Calculated results with some random noise added

α-Al2O3 (R-3c), nearest-neighbour pair of the Al monovacancy and substitutional Si on the Al site by approximate HSE06 (remark: Si_Al–v_Al(-4) may not be converged; Si_Al–v_Al can rearrange into a lower defect; v_Al can rearrange into a lower defect) → energy lowering upon pairing, Si_Al(-1) + v_Al(-3) → Si_Al–v_Al(-4) -0.53 eV
wurtzite GaN, Mg_Ga-V_Ga pair by approximate HSE06 (remark: the host may rearrange around Mg_Ga–v_Ga(+1); Mg_Ga–v_Ga can rearrange into a lower defect) → charge-conserving binding energy for Mg_Ga(0) + v_Ga(+1) → Mg_Ga–v_Ga(+1) 1.21 eV
HfZrO4 (Pc), migration of interstitial K, ordered ferroelectric, charge +1 by approximate HSE06 → rate-limiting migration barrier (along [0 0 1]) 1.74 eV
monoclinic HfO2 (P21/c), V_O-H_i complex by approximate HSE06 → pair binding energy at total charge -1 0.97 eV
β-Ga2O3 (C2/m), Ge at a site normally held by Ga as a nearest neighbour of a single In atom replacing Ga by approximate HSE06 → association energy for Ge_Ga(+1) + In_Ga(0) → Ge_Ga–In_Ga(+1) 0.11 eV
LaAlO3, interstitially diffusing Ge, q = +4, rhombohedral by approximate HSE06 → migration barrier (along [1 2 -1]) 1.65 eV
rutile GeO2 (P42/mnm), substitutional aluminum on the germanium sublattice beside substitutional aluminum on the germanium sublattice by approximate HSE06 → fixed-charge binding energy (q = -2) -0.72 eV
Si (Fd-3m), Hf on interstitial sites with charge 0, diamond-cubic, unpaired electrons: 2 by approximate r2SCAN (remark: If the spin changes on the way, to 0 unpaired electrons, the barrier in HSE06 could be as low as 2.17 eV) → migration barrier (in all three dimensions) 2.67 eV
MgO, interstitial N atom in the +1 charge state, rock-salt, unpaired electrons: 2 by approximate r2SCAN → activation energy for migration (in all three dimensions) 2.47 eV
monoclinic ZrO2, C_O-F_i complex by approximate HSE06 (remark: C_O–F_i(0) can rearrange into a lower defect; the host may rearrange around C_O–F_i(0); C_O–F_i can rearrange into a lower defect; F_i can rearrange into a lower defect) → pair binding energy at total charge 0 1.85 eV
cubic In2O3, N on O's site next to a vacancy of O by approximate HSE06 → binding energy (positive if they attract) (Fermi level at the conduction band's bottom) 1.12 eV
4H-SiC, C on Si's site next to Cl on C's site by approximate HSE06 (remark: C_Si–Cl_C can rearrange into a lower defect) → defect-pair binding energy for C_Si(0) + Cl_C(+3) → C_Si–Cl_C(+3) 1.88 eV
SrTiO3 (I4/mcm), P atom at an interstitial site, q = +5, tetragonal by approximate r2SCAN → rate-limiting migration barrier (in all three dimensions) 2.52 eV
InGaZnO4 (P2/m), vanadium migration by the interstitial mechanism, ordered crystalline, charge +4, unpaired electrons: 1 by approximate r²SCAN (remark: In r2SCAN a form with the displaced host atom further from the guest, or the host further rearranged, lies up to 0.4 eV below the lowest compact form) → migration energy barrier along the [0 1 0] direction 1.06 eV
zircon-type HfSiO4, complex of the P_Si substitutional defect and a single N atom replacing O at nearest-neighbour separation by approximate HSE06 (remark: N_O–P_Si(+6) may not be converged; N_O–P_Si(+5) may not be converged; the host may rearrange around N_O–P_Si(+6)) → transition level above valence band (+6/+5) -0.15 eV